Surrogate-model predictions

ML-HSE06 run on cubic In2O3, Cd_In-Sc_In complex (remark: shallow levels aren't counted) finished: thermodynamic charge transition level (0/-1) from the valence band = 0.93 eV
ML-estimated HSE06 run on 4H-SiC, B on C's site next to Bi on C's site (remark: shallow levels aren't counted) finished: ε(+2/+1) referenced to the valence band edge = 0.35 eV
ML-predicted HSE06 run on α-quartz SiO2, As_Si-Br_O complex (remark: shallow levels aren't counted) finished: ε(0/-2) above the valence band maximum = 6.87 eV
surrogate HSE06 run on β-Si3N4, Sr at a site normally held by Si adjacent to Mg substituting for Si (remark: shallow levels aren't counted) finished: transition level above valence band (0/-1) = 1.23 eV
surrogate HSE06 run on monoclinic HfO2 (space group P21/c), Si-on-O substitution with the O vacancy as its nearest neighbour (remark: shallow levels aren't counted) finished: E(-2/-3) − E_VBM = 5.66 eV
ML-HSE06 run on sapphire (Al2O3), first-neighbour pair formed by Sn on the Al sublattice and Cu substituting for Al (remark: shallow levels aren't counted) finished: transition level for 0/-1 relative to the VBM = 3.41 eV
ML-estimated HSE06 run on silicon, Cl_i defect and the Na_i defect on neighbouring sites (remark: shallow levels aren't counted) finished: ε(+2/+1) referenced to the valence band edge = 0.7 eV
estimated HSE06 run on m-ZrO2, Mo_Zr-W_Zr complex (remark: shallow levels aren't counted) finished: ε(-1/-2) − E_V = 4.87 eV
ML-predicted HSE06 run on zinc-blende ZnSe (space group F-43m), Ag on Zn's site next to interstitial Mn (remark: shallow levels aren't counted) finished: ε(+1/0) − E_V = 1.06 eV
estimated HSE06 run on rhombohedral LaAlO3, Hf substituting for Al paired with Mo on the La site (remark: shallow levels aren't counted) finished: transition level above valence band (+1/0) = 4.41 eV
surrogate HSE06 run on rutile GeO2, S on the O sublattice next to Si occupying one O site (remark: shallow levels aren't counted) finished: transition level above valence band (+6/+4) = 0.98 eV
ML-HSE06 run on β-Ga2O3, Ba on the Ga sublattice and one S atom in place of a host O atom side by side (remark: shallow levels aren't counted) finished: (+1/-1) level measured from the valence band maximum = 2.24 eV
estimated HSE06 run on wurtzite AlN (space group P63mc), C on Al's site next to Sc on Al's site (remark: shallow levels aren't counted) finished: transition level above valence band (+2/+1) = 0.44 eV